Estimates, from a fitted model

ML-estimated lattice constant a [angstroms]:
Dy2Fe3Ge4 [P4_12_12] is 6.75
GdOs4As12 [Im-3] is 8.42
Rh2.04Mn1.35Sb0.65 [I4/mmm] is 4.534
Rb3HoV2O8 [P-3m1] is 5.909
Cs3Eu2Br9 [R-3c] is 9.19
MgRh2 [Fd-3m] is 6.226
Tl6MoO12 [R-3] is 10.21
SrNi9Sn2 [R-3m] is 6.51
CaAg4Sb2 [R-3m] is 4.674
Nb0.42Ta0.58Se2 [P63/mmc] is 3.411
InSnTe5BiIAg [Fm-3m] is 7.91
TmPS4 [I4_1/acd] is 10.53
Cu4SnAl [P6_3mc] is 5.704
InVFeZr [Fm-3m] is 7.27
SrRh2Si2 [I4/mmm] is 4.111
Mo0.11W0.89Se2 [P63/mmc] is 3.238
Ag2TiF6 [P-3m1] is 5.348
YCr4Ba3O12 [Im-3] is 6.54
Al8GdV4 [I4/mmm] is 7.85
Hf2InGe3 [P-4m2] is 4.025
K4CaSb2 [R-3m] is 6.041
Ni3In2Ge3O12 [Ia-3d] is 10.62
NdMgPO [P4/nmm] is 4.078
Fe0.45Au0.55 [P63/mmc] is 3.985
AsAu [Fm-3m] is 5.290
Sc0.8V0.2N0.86O0.14 [Fm-3m] is 5.977
Li2ZnO2F [Fm-3m] is 3.619
KTl2GaF6 [Fm-3m] is 7.90
YMnCo5Ge6 [P6/mmm] is 5.397
AsHF6 [R-3] is 5.382
SrTi(BO3)2 [R-3] is 4.941
BaAlSnH [P3m1] is 4.533